Learned estimates of DFT results

We ran ML-r2SCAN+D3 on non-crystalline Te<sub>0.4</sub>Si<sub>0.21</sub>Ge<sub>0.18</sub>Se<sub>0.13</sub>In<sub>0.08</sub> (remark: a learned potential made the glass) and found that its formation energy per atom (ΔE<sub>f</sub>) is -0.1 eV/atom.
We ran ML-r2SCAN on the (210) surface of Er2CuAl [Fm-3m] and found that its E<sub>vac</sub> − E<sub>F</sub> is 3.4 eV.
When amorphous Au79Sr16Al5 oxynitride with 28% N is calculated with ML-r2SCAN with HSE06's shift (remark: a learned potential made the glass; this method failed a lab check), the predicted E<sub>g</sub> (Tauc) is 2.6 eV.
We ran ML-HSE06 on orthorhombic NiFeO(PO<sub>4</sub>) [Pnma] and found that its high-frequency relative permittivity is 3.8.
When non-crystalline zirconium yttrium oxynitride (Zr<sub>0.52</sub>Y<sub>0.48</sub>O<sub>0.557</sub>N<sub>0.802</sub>) is calculated with ML-r2SCAN (remark: a learned potential made the glass), the ε(0) is 25.
When Ni (111) in contact with diamond-type C (111) is calculated with ML-r2SCAN+rVV10 (remark: this method failed a lab check), the interfacial work of separation is 2.3 J m-2.
We ran ML-HSE06 on MgSiSb2 [I-42d] and found that its formation energy per atom is -0.1 eV/atom.
When cubic K<sub>6</sub>MnF<sub>8</sub> [Fm-3m] is calculated with ML-r2SCAN+U, the effective hole mass is 28 mₑ.
We ran ML-r2SCAN on triclinic MgZn<sub>2</sub>SrO<sub>4</sub> [P-1] and found that its m<sub>e</sub>* is 0.4 mₑ.
We ran ML-r2SCAN+rVV10 on triclinic C<sub>14</sub>H<sub>14</sub>N<sub>4</sub>O<sub>3</sub> [P-1] and found that its formation energy per atom is -0.1 eV/atom.
We ran ML-r2SCAN+rVV10 on tetragonal CsInSb<sub>4</sub> [I4<sub>1</sub>/a] (at 300 K) and found that its lattice contribution to thermal conductivity in the isotopically pure limit is 1.1 W m⁻¹ K⁻¹.
We ran ML-r2SCAN on tetragonal Mg<sub>2</sub>Bi<sub>2</sub>O<sub>5</sub> [P-4m2] and found that its static dielectric constant ε<sub>0</sub> is 20.
When the (100) surface of In2RhGe2 [C2/m] is calculated with ML-r2SCAN, the E<sub>vac</sub> − E<sub>F</sub> is 4.3 eV.
When monoclinic KGdFeO<sub>3</sub> [P2/c] is calculated with ML-r2SCAN+U and HSE06, the high-frequency relative permittivity is 3.6.
We ran ML-r2SCAN+rVV10 on non-crystalline Se<sub>0.66</sub>As<sub>0.15</sub>Sb<sub>0.13</sub>Ga<sub>0.06</sub> (remark: a learned potential made the glass) and found that its ρ is 4.7 g/cm^3.
When Sm2O3 [Ia-3] is calculated with ML-r2SCAN, the high-frequency relative permittivity is 3.9.